| Crystal | Space group | Theory | Mean electron mass [m_e] |
|---|---|---|---|
| Co4Cr5O19 | P-1 | ML-r2SCAN+U | 10 |
| Cl6Na2Np | P4_2/mnm | ML-r2SCAN meta-GGA | 27 |
| AsCd2Fe8O24V3 | Ibca | ML-r2SCAN+U | 7 |
| RbNa3Ag2P2 | Pm | ML-r2SCAN meta-GGA | 0.3 |
| S5Sb2Te | Cmcm | ML-r2SCAN meta-GGA | 0.25 |
| AlBi2Rb3 | Ibam | ML-r2SCAN+rVV10 | 0.12 |
| Ca2CdAsP | Cmc21 | ML-r2SCAN+rVV10 | 0.3 |
| AlMg2NaS4 | I-4 | ML-r2SCAN+rVV10 | 0.3 |
| C4H9FeCl2N3O11 | P-1 | ML-r2SCAN+rVV10 | 11 |
| O8PbW2 | R32 | ML-r2SCAN meta-GGA | 1.5 |
| SrF4I2O10·2H2O | C2/c | ML-r2SCAN meta-GGA | 0.9 |
| AuK3O6Y2 | C2/m | ML-r2SCAN meta-GGA | 2.2 |
| AlBaCuF6 | C2 | ML-r2SCAN meta-GGA | 0.7 |
| BaF4Ni | I4_1/a | ML-r2SCAN meta-GGA | 22 |
| Al6O12W | R-3 | ML-r2SCAN meta-GGA | 6 |
| Mn2O13SeSrV2 | P-1 | ML-r2SCAN+U | 6 |
| C6H12Br2GeSe2 | Cmc2_1 | ML-r2SCAN+rVV10 | 1.2 |
| Ca3CoCs6Sb5 | C222_1 | ML-r2SCAN+rVV10 | 6 |
| AtCd2Cs5Te7 | Cm | ML-r2SCAN+rVV10 | 0.6 |
| Br4CdKRb | C2 | ML-r2SCAN+rVV10 | 0.5 |
| Ag2GdPrS3Se | Pm | ML-r2SCAN meta-GGA | 0.6 |
| Ba3Hf4Co2Pb3O12 | R3 | ML-r2SCAN meta-GGA | 1.0 |
| AlAtBr6 | P2_1 | ML-r2SCAN+rVV10 | 5 |
| BaCr2O7 | P4_2/nmc | ML-r2SCAN meta-GGA | 9 |